At the ML-r2SCAN level, RbNa7In8S16 (space group R-3m) shows a lattice vibrational free energy at 50 K of 32 meV atom⁻¹.
At the ML-r2SCAN level, Ba7SnNb16O48 (space group Fmm2) shows a lattice vibrational free energy at 50 K of 64 meV atom⁻¹.
At the ML-r2SCAN level, C4H10N4O2 (space group P-1) shows a lattice vibrational free energy at 50 K of 208 meV atom⁻¹.
At the ML-r2SCAN level, CuPd3C2 (space group R-3m) shows a lattice vibrational free energy at 50 K of 53 meV atom⁻¹.